Values estimated by a neural network (not simulated directly):

ML-r2SCAN run on FCa4S5 (space group P4/mmm) finished: lowest bulk plasmon energy = 1.6 eV
ML-r2SCAN run on MgIn2PdAu2 (space group F-43m) finished: imaginary part of the interband dielectric function at 0.75 eV = 34.9